These calculated values have been blurred a little, so none is exact.

The approximate r2SCAN energy to move the dopant from the main interface site to the In site in the third atomic layer of InP for Be replacing Ga or In at the interface of In0.5Ga0.5As grown on InP(001) (1.43 x 10^14 cm^-2) is 0.2 eV.
The short answer is that the approximate r2SCAN association energy ((Va_Hf–Va_O)^× formed from Va_Hf′′ + Va_O^••, positive means attraction) for a vacancy of Hf next to a vacancy of O in monoclinic HfO2 (P21/c) (remark: the host may rearrange around v_Hf–v_O(0); the host may rearrange around v_Hf(-2)) is 2.8 eV.
For Si on Hf's site next to interstitial F in monoclinic HfO2 (P21/c) (remark: some electrons of Si_Hf–F_i(-3) may be the host's own; Si_Hf–F_i can rearrange into a lower defect), the approximate PBE0 transition level (-/3-) above Ev is about 5.48 eV.
The segregation energy from bulk Si0.5Ge0.5 for C in place of Ge or Si at the interface of Si0.5Ge0.5 on Si(110) (1.19×10¹⁴ per cm²) (remark: the alloy is an ordered stand-in), according to approximate r2SCAN, is -0.20 eV.
Note on the In–Ni complex (In_Si–Ni_i) in Si: acceptor level (0/-) below Ec with approximate HSE06 is about 0.34 eV.
If you need the relative energy (Ga site in bulk-like GaAs vs. main interface site) for Mg replacing Ga or In at the interface of In0.25Ga0.75As grown on GaAs(001) (1.56 x 10^14 cm^-2), approximate HSE06 gives 0.27 eV.
For reference, the approximate HSE06 transition level (2+/-) below Ec for Li on Ga's site next to P on N's site in wurtzite GaN (P63mc) (remark: Li_Ga–P_N(+2) can rearrange into a lower defect; Li_Ga–P_N can rearrange into a lower defect) is 2.3 eV.
Applied to the GaAsP (31.25% P)/InGaAs (31.25% In) heterojunction, strained to GaAs (001), approximate HSE06 + spin-orbit coupling gives the valence-band offset (GaAs0.6875P0.3125 minus In0.3125Ga0.6875As) as -0.34 eV.
For the double donor level (2+/+) above Ev for the B–N complex (BSi–NO) in Si2N2O (Cmc2_1), the approximate PBE0 value is 1.1 eV.
The segregation energy at the most favourable site for I in the Ti matrix (T = 500 K), according to approximate r2SCAN, is about -0.44 eV.
Note that the approximate r²SCAN (Ansatz, relaxing) mean segregation energy ΔE_seg per point defect for a Σ3(111) grain boundary in Cu with S at interstitial site 3 and vacancies at both the loose and the tight site, in a 3-fold supercell is -0.47 eV.
Within approximate r2SCAN, the E_rel (substitutional, Si atomic layer 2, main interface site = 0) for a substitutional Sn impurity (Ge or Si site) at the Ge-on-Si(110) interface (1.59 x 10^14 cm^-2) comes to 0.06 eV.
